Estimates from a network trained on simulations (not calculations):

| formula | theory | remark | n-SBH [eV] |
|---|---|---|---|
| Mg(10-10)/ZrS3 monolayer contact | ML-r2SCAN+rVV10 with HSE06 band edges | this method failed a lab check | 0.1 |